This document contains no calculations or measurements, only machine-learned estimates of what each named method would give. Some random noise has been added.

The ML-estimated HSE06 binding energy (cost of moving the two defects far apart, all species neutral) for a pair of adjacent defects in monolayer MoTe2 comprising the Hf adatom and one Mn atom adsorbed on the sheet is about 1.1 eV.
With exchange and correlation described by ML-estimated r2SCAN+rVV10, the work of adhesion (energy per area to part the interface into relaxed surfaces, leaving the impurity where the energy is lower) for a film of Co(0001) on Al-ended γ-LiAlO2-type LiAlO2(101) with 7.2e14 N atoms per square centimetre at the interface (remark: this method failed a lab check: a work of adhesion's change between two substrates) is 1.22 J/m2.
ML-estimated HSE06 neutral complex binding energy for substitutional Co on the Te site with a single Pt adatom as its nearest neighbour in monolayer MoTe2: 2.7 eV.
The value we adopt for the ML-estimated r2SCAN best-site segregation energy of the S_Ge substitutional defect at the plane of contact between RhO2 and Ge(111) (remark: an idealized interface) is -2.6 eV.
